| crystal | space group | functional | remark | result |
|---|---|---|---|---|
| amorphous yttrium germanium magnesium niobium oxide (Ge/(Y+Ge+Mg+Nb) = 0.22, Mg/(Y+Ge+Mg+Nb) = 0.09, Nb/(Y+Ge+Mg+Nb) = 0.06) | - | ML-r²SCAN | a learned potential made the glass | predicted energy gap including band tails 3.9 eV |
| tetragonal Li₃CeO₄ | I4/mmm, No. 139 | ML-r²SCAN | - | m_h 1.8 m0 |
| tetragonal Rb₅AuI₄ | I4/mmm, No. 139 | ML-r2SCAN+rVV10 | - | enthalpy of formation -1.4 eV per atom |
| interface of AlSb₀.₅P₀.₅ with AlSb, pseudomorphic on InP(110) | - | ML-HSE06+SOC | this method failed a lab check | VBO (first layer − the second layer) -0.6 eV |
| amorphous Ti29Al26Sc24Hf21 oxide | - | ML-r²SCAN | a learned potential made the glass | static dielectric constant 19 |
| RuAl(100) deposited on trigonal SiO₂(011̄1) | - | ML-r2SCAN+rVV10 with HSE06 band edges | this method failed a lab check | n-type SBH 3.2 eV |
| Ge/Si0.75Ge0.125Sn0.125 on Ge(110) | - | ML-HSE06+SOC | this method failed a lab check | VBO (first layer − the second layer) 0.4 eV |
| GaP(110)/Te₂O₅(100) junction | - | ML-r2SCAN+rVV10 with HSE06 band edges | - | VBO (film − the substrate) 2.0 eV |
| Pt(111) in contact with Y₂SiO₅(001) | - | ML-r2SCAN+rVV10 with HSE06 band edges | - | n-type SBH 4.2 eV |
| hexagonal Ac₄TiPbO₁₀ | P6̄, No. 174 | ML-r²SCAN | - | bulk modulus B 124 GPa |
| Nb5ZnAs3 | P63/mcm | ML-r²SCAN | - | shear modulus 89 GPa |
| Tl(0001) in contact with KBr(001) | - | ML-r2SCAN+rVV10 | this method failed a lab check | work of separation W_sep 0.3 J/m² |